Predictions of a model fitted to DFT for known or invented materials:

crystal, method, remark, ε_s
Si₀.₄₁Al₀.₃Ca₀.₂₉O₁.₅₆ glass, ML-r2SCAN, a learned potential made the glass, 7.6
amorphous Al57Y17Li16B10 oxide, ML-r2SCAN, a learned potential made the glass, 9.5
amorphous As52Al21Se27, ML-r2SCAN, a learned potential made the glass, 12.5
W₀.₆₆Zn₀.₃₄O₂.₃₂ glass, ML-r2SCAN, a learned potential made the glass, 10.6
Sb₃₂Se₄₆Si₂₂ glass, ML-r2SCAN, a learned potential made the glass, 13.7
amorphous H50Si19C18N13 at 2.406 g/cm³, ML-r2SCAN, a learned potential made the glass, 6.59
"amorphous tellurium tantalum silicon aluminum oxide (Ta/(Te+Ta+Si+Al) = 0.33, Si/(Te+Ta+Si+Al) = 0.16, Al/(Te+Ta+Si+Al) = 0.05)", ML-r2SCAN, a learned potential made the glass, 15.5
amorphous Zr62Y38 oxide, ML-r2SCAN, a learned potential made the glass, 22.1
Si₀.₄₂In₀.₄W₀.₁₈O₁.₉₈ glass, ML-r2SCAN, a learned potential made the glass, 9.0
LuOxNy glass (N/(N+O) = 0.73), ML-r2SCAN, a learned potential made the glass, 18.7
amorphous Si78Al22 oxynitride with 70% N, ML-r2SCAN, a learned potential made the glass, 8.1
As₂₀S₂₃Si₄₂Te₁₅ glass, ML-r2SCAN, a learned potential made the glass, 10.0